melt-quenched amorphous cobalt-silicon-boron (50 at.% Co, 5 at.% Si and 45 at.% B)
functional: ML-DFT-r2SCAN
remark: a learned potential made the glass
formation energy: -0.07 eV per atom

melt-quenched amorphous Si18.6W14.6B2.5O23.1N41.1
functional: ML-r²SCAN+rVV10
remark: a learned potential made the glass
formation energy: -1.43 eV per atom